These calculated values have been blurred a little, so none is exact

Task: estimate the approximate HSE06 result for interstitial nitrogen in wurtzite GaN (P63mc).
Answer: charge transition level (+3/+2) below the conduction band minimum 2.8 eV

Q: What does approximate HSE06 give for the Mg-on-Al substitution immediately neighbouring Ti on the Al sublattice in sapphire (Al2O3)?
A: The binding energy associated with Mg_Al(0) + Ti_Al(+1) → Mg_Al–Ti_Al(+1) is 0.27 eV.

Q: What does approximate HSE06 give for La on Hf's site next to interstitial H in HfZrO4 (Pc) (an ordered alloy)?
A: The ε(0/-2) above the valence band maximum is 3.54 eV.

Q: What does approximate HSE06 give for Sr substituting for Hf in the first coordination shell of Ti substituting for Hf in HfO2 (Pca21) (remark: the host may rearrange around Sr_Hf–Ti_Hf(+1); the host may rearrange around Sr_Hf–Ti_Hf(0))?
A: The +1/0 charge-state transition energy above the VBM is 1.04 eV.